Predictions of a model fitted to DFT for real and hypothetical materials.

We ran ML-DFT-r2SCAN on the ZrO2/Au3Si interface, with 7 O/nm² at the interface (remark: a learned potential made the glass) and found that its unrelaxed W_sep is 3.62 J/m².

When crystalline Ni3V on amorphous Al2O3 is calculated with ML-DFT-r2SCAN (remark: a learned potential made the glass), the unrelaxed W_sep is 2.41 J/m².

When the ZrO2/FeIn interface is calculated with ML-DFT-r2SCAN (remark: a learned potential made the glass), the unrelaxed W_sep is 0.39 J/m².

When the ZrO2/largely disordered NiPt interface, with 7 O/nm² at the interface is calculated with ML-DFT-r2SCAN (remark: a learned potential made the glass), the unrelaxed W_sep is 2.19 J/m².